Task: estimate the ML-r2SCAN+rVV10 result for tetragonal Dy5Mn7CoSb9 [No. 97] (remark: 4f levels left out).
Answer: predicted energy gap 0.00 eV

Q: What does ML-r2SCAN give for trigonal Al4GeIrRu2O14 [No. 156]?
A: The predicted energy gap is 0.04 eV.